Output of a DFT surrogate for possibly hypothetical materials

a-Zr-Al-O (cation ratio Zr:Al = 62:38) by ML-r²SCAN+rVV10 (remark: a learned potential made the glass) → per-atom formation energy -3.51 eV per atom